Estimates from a network trained on simulations (not first-principles results):

[ML-r2SCAN+rVV10] BeCd3S4 (Pmn21): direction-averaged phonon thermal conductivity of the isotopically pure crystal at room temperature from the Boltzmann transport equation with r2SCAN = 5.7 W/mK
[ML-r2SCAN+rVV10] Pb(100)/BiOCl monolayer contact: ideal work of separation (unrelaxed) = 0.25 J m-2
[ML-r2SCAN] MgMnFe5As5 (C2): bare plasma frequency ωpl = 1.54 eV
[ML-r2SCAN+rVV10] film of CuPd(110) on MoSi2(101) (remark: this method failed a lab check): interfacial work of separation = 3.79 J m-2